Values estimated by a neural network for materials that may not exist

1. LiIn2O4 (P2/m): ML-r²SCAN+U (remark: without LO-TO splitting) highest phonon wavenumber at q = 0 (without LO–TO splitting) 682 cm⁻¹
2. orthorhombic manganese gold chloride (Mn2AuCl6) (Cmce): ML-r²SCAN (remark: without LO-TO splitting) highest phonon wavenumber at q = 0 (without LO–TO splitting) 310 cm⁻¹
3. orthorhombic HfGeSe4 (Cmc2_1): ML-r²SCAN+rVV10 (remark: without LO-TO splitting) highest phonon wavenumber at q = 0 (without LO–TO splitting) 288 cm⁻¹
4. CdSeO3 (Pbca): ML-r²SCAN (remark: without LO-TO splitting) highest phonon wavenumber at q = 0 (without LO–TO splitting) 829 cm⁻¹
5. cubic platinum iron oxide (Pt2Fe2O7) (Fd-3m): ML-r²SCAN (remark: without LO-TO splitting) highest phonon wavenumber at q = 0 (without LO–TO splitting) 733 cm⁻¹
6. BiIn2IrO8 (Cmmm): ML-r²SCAN (remark: without LO-TO splitting) highest phonon wavenumber at q = 0 (without LO–TO splitting) 744 cm⁻¹
7. orthorhombic rubidium sodium gallium phosphide (RbNa8Ga3P6) (Pnma): ML-r²SCAN (remark: without LO-TO splitting) highest phonon wavenumber at q = 0 (without LO–TO splitting) 370 cm⁻¹
8. triclinic Cr3InAgMo2O14 (P-1): ML-r²SCAN (remark: without LO-TO splitting) highest phonon wavenumber at q = 0 (without LO–TO splitting) 904 cm⁻¹
9. triclinic calcium vanadium oxide (CaV5O12) (P1): ML-r²SCAN+U (remark: without LO-TO splitting) highest phonon wavenumber at q = 0 (without LO–TO splitting) 978 cm⁻¹
10. triclinic Ac2Ta2CrFeCO15 (P-1): ML-r²SCAN (remark: without LO-TO splitting) highest phonon wavenumber at q = 0 (without LO–TO splitting) 1243 cm⁻¹
11. rhombohedral NiAu3Bi8 intermetallic (R-3): ML-r²SCAN (remark: without LO-TO splitting) highest phonon wavenumber at q = 0 (without LO–TO splitting) 154 cm⁻¹
12. triclinic MoRuBr5Cl5 (P-1): ML-r²SCAN+U+rVV10 (remark: without LO-TO splitting) highest phonon wavenumber at q = 0 (without LO–TO splitting) 375 cm⁻¹
13. Ba2CuHg2F10 (P-1): ML-r²SCAN (remark: without LO-TO splitting) highest phonon wavenumber at q = 0 (without LO–TO splitting) 477 cm⁻¹
14. triclinic TlSbS2 (P-1): ML-r²SCAN+rVV10 (remark: without LO-TO splitting) highest phonon wavenumber at q = 0 (without LO–TO splitting) 333 cm⁻¹
15. rhombohedral Ni2HfGeO6 (R3): ML-r²SCAN+U (remark: without LO-TO splitting) highest phonon wavenumber at q = 0 (without LO–TO splitting) 734 cm⁻¹
16. MgTeF6 (R-3): ML-r²SCAN (remark: without LO-TO splitting) highest phonon wavenumber at q = 0 (without LO–TO splitting) 556 cm⁻¹